Values estimated by a neural network.

Ba₂In₂MgO₆ in I4/mmm, T = 300 K; ML-r²SCAN; isochoric heat capacity 2.33 MJ/(m³ K)
As₂S₂Te in Pnn2, T = 300 K; ML-r²SCAN; isochoric heat capacity 1.44 MJ/(m³ K)
SrMn3Sn2Se2S4 in Pmn21, at 300 K; ML-r²SCAN+rVV10; isochoric heat capacity 1.70 MJ/(m³ K)
CuGe₂Hf₃RbS₉Te₂ in P1̄, T = 300 K; ML-r²SCAN; isochoric heat capacity 1.45 MJ/(m³ K)
Li3Cr2InCu3F18 in C2/c, at 300 K; ML-r²SCAN+U; isochoric heat capacity 2.99 MJ/(m³ K)
HgAl2Se4 in I-4, at 300 K; ML-r²SCAN+rVV10; isochoric heat capacity 1.48 MJ/(m³ K)
AsCeHgO₈V in R3c, T = 300 K; ML-r²SCAN; isochoric heat capacity 2.42 MJ/(m³ K)
HoO₁₂Rh₂Sr₆Y in Cc, T = 300 K; ML-r²SCAN; isochoric heat capacity 2.42 MJ/(m³ K)
GdI3 in Cmcm, at 300 K; ML-r²SCAN+rVV10; isochoric heat capacity 1.05 MJ/(m³ K)
Cd₂MgTe₄Zn in I4̄, T = 300 K; ML-r²SCAN+rVV10; isochoric heat capacity 1.22 MJ/(m³ K)
As₆Ca₆O₂₅Ti₃ in R3, T = 300 K; ML-r²SCAN; isochoric heat capacity 2.28 MJ/(m³ K)
Ba₈S₉Se₃Sn₄ in C2, T = 300 K; ML-r²SCAN+rVV10; isochoric heat capacity 1.26 MJ/(m³ K)
AlCdGa₂La₉Mg₂Se₂₁ in P1, T = 300 K; ML-r²SCAN+rVV10; isochoric heat capacity 1.51 MJ/(m³ K)
AlBNiO₄ in Pnma, T = 300 K; ML-r²SCAN+U; isochoric heat capacity 2.98 MJ/(m³ K)
Ca₈F₃₄Sr₃Y₄ in Pm, T = 300 K; ML-r²SCAN; isochoric heat capacity 2.70 MJ/(m³ K)
F₆SbSi in P1̄, T = 300 K; ML-r²SCAN; isochoric heat capacity 2.32 MJ/(m³ K)